Formula, Symmetry, Case, Theory, Result
Zn₂P₂S₆, #148, -, ML-r2SCAN+rVV10, volume 19.6 Å^3/atom
Sr₈Hf₂Zr₂SbRh₃O₁₇, #82, -, ML-r2SCAN meta-GGA, Poisson ratio (ν) 0.292
Ba3Ta2SF13, R-3, at 300 K, ML-r2SCAN+rVV10, phonon thermal conductivity parallel to c 1.13 W m-1 K-1
CsK₇F₈, #225, (100) surface, ML-r2SCAN meta-GGA, offset of occupied surface levels above the VB edge 0.171 eV